Machine-learning estimates, not calculations

ML-hybrid DFT (HSE06) gives a pair made of a substitutional Sc impurity at the La site and a substitutional Sr impurity at the La site in hexagonal La2O3 [P-3m1, no. 164] (remark: shallow levels aren't counted) a trap level Et − Ev (2-/1-) of 5.11 eV.
ML-predicted hybrid DFT (HSE06) gives a pair made of a substitutional Fe impurity at the Al site and a substitutional Te impurity at the As site in AlAs (remark: shallow levels aren't counted) a trap level Et − Ev (0/1+) of 0.52 eV.
surrogate hybrid DFT (HSE06) predicts that a pair made of a substitutional Mn impurity at the Zr site and a substitutional P impurity at the Si site in zircon (O4SiZr) (remark: shallow levels aren't counted) has a trap level Et − Ev (1+/2+) of 0.65 eV.
estimated hybrid DFT (HSE06) gives a pair made of a substitutional La impurity at the In site and a substitutional W impurity at the In site in GaInO4Zn [P2/m, no. 10] (ordered alloy structure) (remark: shallow levels aren't counted) a trap level Et − Ev (1+/2+) of 2.63 eV.
ML-predicted hybrid DFT (HSE06) predicts that a pair made of a substitutional Fe impurity at the Al site and a substitutional Te impurity at the O site in corundum (Al2O3) (remark: shallow levels aren't counted) has a trap level Et − Ev (3+/4+) of 0.39 eV.
ML-estimated hybrid DFT (HSE06) predicts that Ge on Zr's site next to S on O's site in monoclinic ZrO2 [P21/c] (remark: shallow levels aren't counted) has a trap level Et − Ev (4+/6+) of 0.73 eV.
estimated hybrid DFT (HSE06) predicts that a pair made of a substitutional Pd dopant and O in an interstitial position in Si (remark: shallow levels aren't counted) has a trap level Et − Ev (1-/0) of 0.94 eV.
ML-estimated hybrid DFT (HSE06) gives a pair made of a substitutional K dopant and Cr in an interstitial position in diamond (C) (remark: shallow levels aren't counted) a trap level Et − Ev (2-/1-) of 4.08 eV.